Crystal  Method  Valence band lineup (LaN measured from XeIF7) [eV]
tetragonal XeIF7 (001) with a cubic LaN (100) overlayer  ML-r2SCAN+rVV10 with HSE06 band edges  2.83